NaCrTe2 [P63mc] / ML-r²SCAN / electronic contribution to the dielectric constant 10.5
MgZrF6 [Fm-3m] / ML-r²SCAN (remark: without LO-TO splitting) / top zone-centre optical mode 646 cm-1
β-Al1.25In0.25Ga0.5O3/β-Al1.5In0.25Ga0.25O3 on β-Ga2O3(001) / an ML model of a dielectric-dependent hybrid with spin–orbit coupling (remark: this method failed a lab check) / VBM of β-Al$_{1.25}$In$_{0.25}$Ga$_{0.5}$O$_{3}$ relative to β-Al$_{1.5}$In$_{0.25}$Ga$_{0.25}$O$_{3}$ 0.08 eV
β-Al0.5Ga1.5O3/β-Al0.5In0.25Ga1.25O3 on β-Al0.5In0.5GaO3(010) / an ML model of a dielectric-dependent hybrid with spin–orbit coupling (remark: this method failed a lab check) / CBM of β-Al$_{0.5}$In$_{0.25}$Ga$_{1.25}$O$_{3}$ relative to β-Al$_{0.5}$Ga$_{1.5}$O$_{3}$ -0.18 eV
monoclinic TlAsS$_{2}$ [Cc] / ML-r²SCAN / CBM effective mass 0.57 m_e
Ba4MnO6 [R-3c] / ML-r2SCAN+U / electronic contribution to the dielectric constant 4.59
melt-quenched amorphous Si$_{28.6}$La$_{8.9}$Sr$_{1.2}$O$_{40.5}$N$_{20.8}$ / ML-r²SCAN (remark: a learned potential made the glass) / predicted gap with tail states 3.33 eV
tetragonal tin (Sn) [I4$_{1}$/amd], Si at infinite dilution / ML-r²SCAN / solution energy E$_{sol}$ (elemental solute reference) 0.95 eV
β-In$_{0.5}$Al$_{0.5}$GaO$_{3}$/β-AlGaO$_{3}$ heterojunction grown on β-Al$_{0.25}$Ga$_{1.75}$O$_{3}$(010) / an ML model of a dielectric-dependent hybrid with spin–orbit coupling (remark: this method failed a lab check) / VBM of β-Al$_{0.5}$In$_{0.5}$GaO$_{3}$ relative to β-AlGaO$_{3}$ 0.25 eV
melt-quenched amorphous Se-S-As-Si (15 at.% S, 13 at.% As and 5 at.% Si, balance Se) / ML-r²SCAN (remark: a learned potential made the glass) / low-frequency dielectric constant 7.9
Y3Hf2Na2Sb [Cmcm], (011) surface / ML-r²SCAN / vacuum work function 2.95 eV
YV3B [Pm-3m] / ML-r²SCAN / plasma energy ħω_p 2.31 eV
rhombohedral SrCaU$_{2}$O$_{8}$ [R$\bar{3}$m] / ML-r²SCAN / hole effective mass 1.95 m_e
cubic ordered VW$_{0.5}$Mo$_{0.5}$ [Fm$\bar{3}$m], (110) facet / ML-RPBE / energy of adsorption of CO (GGA-RPBE) -1.98 eV
tetragonal Na$_{2}$Li$_{4}$VSbS$_{8}$ [P$\bar{4}$m2], (112) facet / ML-r2SCAN+rVV10 / E$_{surf}$ 0.39 J/m²
Al9Ga [Cmmm], (001) surface / ML-r²SCAN / E$_{surf}$ 0.94 J/m²
cubic Sm$_{3}$Au$_{3}$Bi$_{4}$ [I$\bar{4}$3d], temperature: 300 / ML-r²SCAN / average lattice thermal conductivity κ$_{L}$ at 300 K without isotope scattering (Boltzmann transport equation, r2SCAN) 1.30 W/m-K
orthorhombic Sr$_{2}$Y$_{2}$Se$_{5}$ [Pnnm] / ML-r2SCAN+rVV10 / hole effective mass 0.79 m_e
Lu2TeS [P-3m1] / ML-r2SCAN+rVV10 / predicted band-gap energy 0.00 eV
LaScO$_{3}$/Pb$_{0.5}$Ca$_{0.5}$ZrO$_{3}$ heterojunction grown on BiLuO$_{3}$(001) / an ML model of a dielectric-dependent hybrid with spin–orbit coupling (remark: this method failed a lab check) / VBM of LaScO$_{3}$ relative to Ca$_{0.5}$Pb$_{0.5}$ZrO$_{3}$ -0.88 eV
amorphous In66As18Sn16 oxide / ML-r2SCAN+rVV10 (remark: a learned potential made the glass) / ΔE$_{f}$ -1.77 eV per atom
La3O2F5 [Pnma], interstitial H / an ML model of the study of a defect (r2SCAN+rVV10, against HSE06's band edges) (remark: further charges may be stable) / E$_{f}$(defect) at E$_{F}$ = (E$_{V}$ + E$_{C}$)/2 for the most favorable chemical potentials 1.20 eV
MgSe/AlAs0.375P0.625 on InP(001) / ML-HSE06 with spin–orbit coupling (remark: this method failed a lab check) / CBM of AlAs$_{0.375}$P$_{0.625}$ relative to MgSe -0.56 eV
VS$_{2}$–1L-MoSe$_{2}$ interface / ML-r2SCAN+rVV10 with HSE06 band edges (remark: this method failed a lab check) / n-type barrier height 1.51 eV